| compound | symmetry | system | functional | remark | result |
|---|---|---|---|---|---|
| orthorhombic CrTa5Te4 | Cmmm, No. 65 | - | ML-r²SCAN+rVV10 | - | ΔEf -0.25 eV per atom |
| orthorhombic Al3Tl2S8 | P212121, No. 19 | - | ML-r2SCAN | - | shear modulus 12.1 GPa |
| CuZn(110)–BaSO4(001) (baryte structure) interface | - | - | ML-r²SCAN+rVV10 with HSE06 band edges | - | n-type Schottky barrier 4.19 eV |
| cubic LiNiCu4 | F-43m, No. 216 | - | ML-r2SCAN | - | shear modulus 51 GPa |
| ZrO2 with a crystalline Hf3WN4 metal gate, with 4.5 O/nm² at the interface | - | - | ML-r2SCAN | a learned potential made the glass | work of separation W_sep without relaxation 5.53 J/m^2 |
| CuCdCl4·4H2O | P-1 | - | ML-r2SCAN | - | bulk modulus B 23.1 GPa |
| tetragonal ReAlGe | P4/nmm, No. 129 | Mg substituting for Al, in the growth that favours it most | ML-r²SCAN with HSE06 band edges | further charges may be stable | formation energy (EF = Eg/2) 0.28 eV |
| trigonal SrMgZn2Ge2 | P-3m1, No. 164 | - | ML-r2SCAN | - | estimated band gap 0.00 eV |
| triclinic K4ZnMo3O12 | P-1, No. 2 | (001) surface plane | ML-r2SCAN | - | ionization potential 6.46 eV |
| orthorhombic GdRu2Au2 | Fddd, No. 70 | (101) surface plane | ML-r2SCAN | - | vacuum work function 4.23 eV |
| cubic Ba2RhNbO6 | Fm-3m, No. 225 | - | ML-r2SCAN | - | ε(0) 24.2 |
| Al0.7Sc0.3O1.29N0.14/4H-SiC gate stack | - | - | ML-r²SCAN with hybrid band edges | a learned potential made the glass; this method failed a lab check | CBO (Al0.7Sc0.3O1.29N0.14 relative to 4H-SiC) 0.99 eV |
| Ca3Ni6Sb4P2 | Immm | (130) surface | ML-r2SCAN | - | adsorption energy E_ads of H at the r2SCAN level -0.16 eV |
| tetragonal ThCoSi | P4/nmm, No. 129 | (102) surface plane | an ML model of the study of adsorption in HSE06+D4 (starting from r²SCAN's structures) | - | adsorption energy E_ads of CO calculated using HSE06 with the D4 dispersion correction -2.56 eV |
| Ba2CaFe4NiO9 | Pna21 | - | ML-r²SCAN+U | without LO-TO splitting | top zone-centre optical mode 718 1/cm |
| rhombohedral Sb | R-3m, No. 166 | isolated Cu impurity | ML-r²SCAN+rVV10 | - | enthalpy of solution from the pure element 1.14 eV |
| orthorhombic Ca5Sn2As6 | Pbam, No. 55 | O substituting for As, in the growth that favours it most | ML-r²SCAN+rVV10 with HSE06 band edges | further charges may be stable | formation energy (EF = Eg/2) 1.47 eV |
| orthorhombic C13H15AlN2 | P212121, No. 19 | - | ML-HSE06 | - | estimated band gap 3.80 eV |
| P4/nmm LiOH(001) on F-43m ZnSe(100), fit 2 | - | - | ML-r²SCAN+rVV10 | this method failed a lab check | work of separation W_sep 0.43 J/m^2 |
| Pnma SnS(100) on R3c LiTaO3(11-20) | - | - | ML-r²SCAN+rVV10 with HSE06 band edges | - | valence band lineup (SnS measured from LiTaO3) 3.83 eV |
| orthorhombic MnSnSb | Fddd, No. 70 | - | ML-r2SCAN | - | estimated band gap 0.00 eV |
| Ca3Pd4In2 | C2/m | - | ML-r2SCAN | - | unscreened plasma frequency 4.58 eV |
| amorphous Fe52Ti32Nb16 oxide | - | - | ML-r2SCAN | a learned potential made the glass | zero-frequency dielectric constant 22.2 |
| NiFe5O9 | P-1 | - | ML-r²SCAN+U | without LO-TO splitting | top zone-centre optical mode 658 1/cm |